# Machine-learning estimates for possibly hypothetical materials

amorphous 76.5GeO2-17.6Al2O3-5.9TiO2 (mol%) by ML-r²SCAN (remark: a learned potential made the glass) → formation energy per atom (ΔEf) -2.43 eV per atom
Ba4Ca5Si5Ni2Sn7(1 0 0) surface (space group I-4m2, tetragonal) by ML-r²SCAN → surface energy γ 0.69 J/m²
Ta(110) on GeO2(0001) (quartz structure) by ML-r2SCAN+rVV10 with HSE06 band edges → n-type Schottky barrier height 0.72 eV
CaZnSiO4(0 0 1) surface (space group Pnma, orthorhombic), from the bulk band edges by ML-r2SCAN+U → VBM depth below vacuum 6.48 eV
AcRhPuO6 (space group P312, trigonal) by ML-r2SCAN+U → hole effective mass 5.8 mₑ
Cd2Sn2As3P(3 0 -1) surface (space group C2, monoclinic) by ML-r²SCAN → VBM depth below vacuum 5.15 eV
Zn2ZrO4(1 0 0) surface (space group P1, triclinic), from the bulk band edges by ML-r²SCAN → VBM depth below vacuum 6.37 eV
P-3m1 ZrTe2(0001) on F-43m AlSb(110) by ML-r2SCAN+rVV10 with HSE06 band edges (remark: this method failed a lab check) → n-type Schottky barrier height 1.19 eV
Ni2Mn(1 1 0) surface (space group I4/mmm, tetragonal) by ML-r2SCAN+rVV10 → surface energy γ 2.44 J/m²
Rb4AsCl3 (space group P2_1, monoclinic), As-on-Rb antisite, in the growth that favours it most by ML-r2SCAN+rVV10 with HSE06 band edges (remark: further charges may be stable) → defect formation energy E^f for a mid-gap Fermi level 1.38 eV
bilayer CoTe2 by ML-r2SCAN+rVV10 (remark: this method failed a lab check) → work of separation 0.786 J/m²
P63/m LaBr3(10-10) on F-43m GaP(110) by ML-r2SCAN+rVV10 with HSE06 band edges → valence band step from GaP to LaBr3 -2.02 eV
TaN(10-10) [P-62m]/orthorhombic Si2N2O(010) interface, lattice match 4 by ML-r2SCAN+rVV10 with HSE06 band edges (remark: this method failed a lab check) → n-type Schottky barrier height 3.78 eV
Cs2K14Pb3O14 (space group Immm, orthorhombic), Sc-for-K substitution by ML-r2SCAN with HSE06 band edges (remark: further charges may be stable) → trap level Et − Ev (+1/0) 2.39 eV
amorphous Sb16As11Se63Te10 by ML-r2SCAN+D3 (remark: a learned potential made the glass) → formation energy per atom (ΔEf) -0.04 eV per atom
Sc5B4C6 (space group Cmmm, orthorhombic) by ML-r²SCAN → estimated band gap 0.00 eV